A fitted model's guesses for real and hypothetical materials (not simulated directly).

| crystal | space group | case | functional | remark | result |
|---|---|---|---|---|---|
| Al₂O₃/largely disordered Ag₃Ru interface | - | - | ML-r2SCAN | a learned potential made the glass; this method failed a lab check | effective work function 4.45 eV |
| monoclinic Na₂Cu₂ZrS₄ | C2/m, #12 | - | ML-HSE06 | - | predicted band gap Eg 0.71 eV |
| Sr7Pb2Be6Ti8O31 | P2 | - | ML-r2SCAN | - | incompressibility 148 GPa |
| monoclinic AgBiSi₂S₆ | C2/c, #15 | - | ML-r2SCAN | - | predicted band gap Eg 1.72 eV |
| Sc5In3Sb5S5 | Cm | - | ML-r2SCAN | - | incompressibility 53 GPa |
| SiO₂/HfO₂ (amorphous, oxide dipole layer with Be/Sr = 75/25) | - | - | ML-r2SCAN | a learned potential made the glass; this method failed a lab check; the HfO2 is largely crystalline | Vt shift -0.315 V |
| Cu(111) in contact with NbC(001) | - | - | ML-r²SCAN+rVV10 | this method failed a lab check | work of separation (WoS) 2.38 J/m² |
| MnSnSi2O6 | C2/c | (131) surface, from the bulk band edges | ML-r²SCAN+U | - | valence band maximum below the vacuum level 6.13 eV |